According to ML-r²SCAN, ordered NiAl$_{0.25}$Ga$_{0.75}$ in Fmmm has a plasma frequency of 6.05 eV. According to ML-r2SCAN+rVV10 with HSE06 band edges, Pa-3 PdSb2(111) on P3221 SiO2(10-10) (remark: this method failed a lab check) has an electron barrier of 3.89 eV. At the ML-r2SCAN+rVV10 level, K$_2$ZrBr$_4$Cl$_2$ in C2 shows a formation energy of -1.97 eV per atom. According to ML-r²SCAN, a (31$\bar{5}$)-oriented surface of Cs$_3$Mo$_2$O$_8$H in C2/m has a surface energy of 0.20 J/m².